Fm-3m TiN(100) on R-3 ScCl3(0001)
functional: ML-r2SCAN+rVV10
remark: this method failed a lab check
W_sep: 0.47 J/m²